Formula, Space group, Theory, Plasma frequency [eV]
Ba2TiCoAgGe4, No. 156, ML-r2SCAN meta-GGA, 2.34
SrLa2Bi3 intermetallic, No. 164, ML-r2SCAN+rVV10, 2.55
Sc6Al2CO, No. 225, ML-r2SCAN meta-GGA, 2.84
barium palladium indium silicide BaPdIn2Si, No. 107, ML-r2SCAN meta-GGA, 4.75
BaHg6Bi intermetallic, No. 63, ML-r2SCAN meta-GGA, 3.82
La2Pd5Ag intermetallic, No. 139, ML-r2SCAN meta-GGA, 3.84
Ca5Zn4In intermetallic, No. 123, ML-r2SCAN meta-GGA, 5.62
LiIn2Ga4 intermetallic, No. 69, ML-r2SCAN meta-GGA, 7.10